A fitted model's guesses (not first-principles results)

ML-r²SCAN run on Y8OsSi7O28 (space group Cc) finished: r2SCAN high-frequency relative permittivity = 3.4
ML-r²SCAN run on Na3Ag15ICl17 (space group P31m, no. 157) finished: r2SCAN high-frequency relative permittivity = 3.6
ML-r2SCAN and r2SCAN+rVV10 run on GaC4P2H4Br3 (space group C2/c, no. 15) finished: high-frequency dielectric constant ε∞ = 3.5
ML-r2SCAN+U and HSE06 run on Mn2SnO4 (space group Pbam, no. 55) finished: high-frequency dielectric constant ε∞ = 4.1
ML-r²SCAN run on YGa3N4 (space group Cm, no. 8) finished: r2SCAN high-frequency relative permittivity = 5.9
ML-r²SCAN run on Cs3K3Mn2H10 (space group P-4, no. 81) finished: high-frequency dielectric constant ε∞ = 3.2
ML-r²SCAN run on BaTiNb4O13 (space group Cmcm, no. 63) finished: r2SCAN high-frequency relative permittivity = 5.1
ML-r2SCAN and HSE06 run on Li3Tl(NO3)4 (space group R32) finished: high-frequency dielectric constant ε∞ = 2.6
ML-r²SCAN run on RbK2GdV2O8 (space group P-3m1, no. 164) finished: r2SCAN high-frequency relative permittivity = 3.2
ML-r²SCAN run on Rb3SmF6 (space group P21/c, no. 14) finished: r2SCAN high-frequency relative permittivity = 2.0
ML-r2SCAN+U and HSE06 run on Rb2FeGeO4 (space group I-4, no. 82) finished: high-frequency dielectric constant ε∞ = 3.0
ML-HSE06 run on Li5AlSe4 (space group P-42m, no. 111) finished: high-frequency dielectric constant ε∞ = 4.3